Machine-learning estimates, not calculations

Q: What does ML-hybrid DFT (HSE06) give for C migration by the interstitial mechanism in HfSiO4 (I41/amd) (zircon-type, charge +2)?
A: The migration barrier is 1.75 eV.